Estimates from a network trained on simulations.

compound, theory, remark, electron injection barrier [eV]
"Al(110)/Zn₂SnO₄(011) [spinel (111)] Schottky contact, coincidence cell 2", ML-r2SCAN+rVV10 with HSE06 band edges, this method failed a lab check, -0.22
AuSn₄(010)/Sr₃V₂O₈(0001) Schottky contact, ML-r2SCAN+rVV10 with HSE06 band edges, this method failed a lab check, 2.04
Au(110)/Nb₂O₅(001) Schottky contact, ML-r2SCAN+rVV10 with HSE06 band edges, this method failed a lab check, 0.32
Ir(111)/AlGaN₂(010) [wurtzite (10-10)] Schottky contact, ML-r2SCAN+rVV10 with HSE06 band edges, this method failed a lab check, 2.35
I41/amd Sn(110) on P21 HfZrO4(001) [ferroelectric hafnia (100)], ML-r2SCAN+rVV10 with HSE06 band edges, this method failed a lab check, 1.57
MnPd(001)/SiS₂(010) Schottky contact, ML-r2SCAN+rVV10 with HSE06 band edges, this method failed a lab check, 1.95
ZrW₂(110)/ZnTe(110) Schottky contact, ML-r2SCAN+rVV10 with HSE06 band edges, this method failed a lab check, 0.84
FeNi₃(111)/ZnSe₂(100) Schottky contact, ML-r2SCAN+rVV10 with HSE06 band edges, this method failed a lab check, 1.39